Values estimated by a neural network (not first-principles results).

ML-DFT-r2SCAN run on Ta2O3(SO3)2 in P21/c finished: estimated smallest direct gap = 3.17 eV